Estimates, from a fitted model

Columns: ML-estimated energy gap [eV]; ML-estimated mean atomic volume [Å³]; ML-estimated formation enthalpy [eV per atom]
NdFe0.2Co0.8TeO: 0.68, 19.37, -1.87
InAs0.25P0.75: 1.14, 25.9, -0.35
NaGdTe0.2S1.8: 3.16, 24.0, -1.99
Ga0.92Al0.08BAs2H5NO9: 4.91, 10.38, -1.44
BaMgSb2Sr: 0.98, 35.0, -1.07
Bi4Mg3Te9: 0.42, 31.3, -0.45
InLa7Ni6O12Se6: 1.26, 16.20, -2.31
AgInSe6Sn2: 1.22, 26.2, -0.43
NaNdO2: 5.09, 15.16, -2.97
Ba2As1.5Sb0.5S5: 1.97, 27.4, -1.24
In5Mg4RbTe12: 1.61, 34.4, -0.70
Dy1.8In0.2O3: 4.92, 14.72, -3.69
NaCl0.9Br0.1: 7.91, 23.0, -2.10
Cd2HfO14Sr4Te2: 4.05, 13.52, -2.48
Ag0.02GeNa0.48Pb1.75S4: 2.04, 24.6, -0.58
As3O9Sm [P21/m]: 4.69, 13.40, -2.02
Co0.55Mn2.45O4: 1.83, 10.67, -1.94
CoHO6S2 [Pnma]: 4.24, 11.78, -1.34
Cs2SnI5.92Br0.08: 1.31, 44.2, -1.07
Br3K3Na8O17Ti2: 4.09, 14.84, -1.65
Ba7H3N10ScSi4: 2.83, 16.73, -1.18
Lu2O5Ti [Pnma]: 3.92, 13.17, -3.69
Mn0.5Ge0.5O2.16H0.32: 2.27, 10.17, -1.80
AlCoOF4: 3.24, 10.98, -2.92